Machine-learning estimates, not calculations

Calculations on tetragonal ZnGeAs2(101)/δ-UO3(110) with estimated r2SCAN+rVV10 yield a work of separation of 0.8 J m-2. With estimated r2SCAN+rVV10, we obtain for L21 Co2FeAl(111)/orthorhombic Ag2BaSnSe4(010) (remark: this method failed a lab check: work of separation) a work of separation of 2.2 J m-2. With estimated r2SCAN+rVV10, we obtain for orthorhombic ScAlN2(110) [wurtzite (10-10)]/tetragonal InGaP2(100) [zincblende (110)] a work of separation of 1 J m-2. Calculations on bcc Li(100)/tetragonal WSi2(101) with estimated r2SCAN+rVV10 yield a work of separation of 2.3 J m-2. With estimated r2SCAN+rVV10, we obtain for monoclinic SrBi2O4(100)/cubic Si(110) a work of separation of 0.6 J m-2. With estimated r2SCAN+rVV10, we obtain for cubic HoTe(100)/orthorhombic CsS(011) (remark: this method failed a lab check: work of separation) a work of separation of 0.3 J m-2. With estimated r2SCAN+rVV10, we obtain for P63/mmc Ta4AlC3(0001) on Fd-3m ZrW2(110) a work of separation of 4.7 J m-2. With estimated r2SCAN+rVV10, we obtain for I-42m V3S(100) on Pn-3m Ag2O(100) (remark: this method failed a lab check: work of separation) a work of separation of 4.4 J m-2. With estimated r2SCAN+rVV10, we obtain for fcc Ag(100)/tetragonal ZnGeP2(100) (remark: this method failed a lab check: work of separation) a work of separation of 1.2 J m-2. Calculations on P63/m Nb3Se4(10-10) on Fd-3m LaNi2(110) with estimated r2SCAN+rVV10 yield a work of separation of 2.1 J m-2. Calculations on L10 MnPt(101)/tetragonal Nb5Te4(110) with estimated r2SCAN+rVV10 yield a work of separation of 1.6 J m-2. With estimated r2SCAN+rVV10, we obtain for hexagonal Mg(0001)/hexagonal SrPd5(10-10) a work of separation of 3.4 J m-2. Calculations on tetragonal Ta2Ni(101)/cubic CaS(100) with estimated r2SCAN+rVV10 (remark: this method failed a lab check: work of separation) yield a work of separation of 1.5 J m-2. Calculations on hexagonal Nb3Se4(10-10)/tetragonal NbAs(101) with estimated r2SCAN+rVV10 yield a work of separation of 1.4 J m-2. With estimated r2SCAN+rVV10, we obtain for PbFCl-type LaSF(001)/orthorhombic LaYO3(100) a work of separation of 1 J m-2. With estimated r2SCAN+rVV10, we obtain for Ca(111) on TiSi2(111) (C54 structure) (remark: this method has passed no lab check, and failed one on pairs that react) a work of separation of 2 J m-2. Calculations on F-43m TiCoSb(110) on P63/mmc SrCuAs(10-10) with estimated r2SCAN+rVV10 yield a work of separation of 1.5 J m-2. Calculations on orthorhombic antiperovskite Sr3SiO(010)/cubic K2SnCl6(100) with estimated r2SCAN+rVV10 yield a work of separation of 1.7 J m-2. With estimated r2SCAN+rVV10, we obtain for cubic Ba3SnO(110)/cubic PbSe(111) (remark: this method failed a lab check: work of separation) a work of separation of 1.2 J m-2. Calculations on R-3m Ti5Al2C3(0001) on Pnma Cr3C(010) with estimated r2SCAN+rVV10 yield a work of separation of 5.5 J m-2. With estimated r2SCAN+rVV10, we obtain for orthorhombic Ru2Si(010)/hexagonal Ti5Si3(10-10) a work of separation of 5.1 J m-2. With estimated r2SCAN+rVV10, we obtain for bcc Na(110)/D022 NbGa3(101) a work of separation of 1.4 J m-2. With estimated r2SCAN+rVV10, we obtain for MoSi2-type TaNi2(001)/B2 ErMg(111) a work of separation of 3.6 J m-2. With estimated r2SCAN+rVV10, we obtain for orthorhombic Nb2B3(010)/cubic ZrN(100) a work of separation of 5.3 J m-2.